Estimated by a model fitted to DFT

Compound	Method	Remark	Interfacial work of separation [J m-2]
Pb(001) in contact with TiB(101) (FeB type)	ML-predicted r2SCAN+rVV10	this method has passed no lab check, and failed one on pairs that react	1.82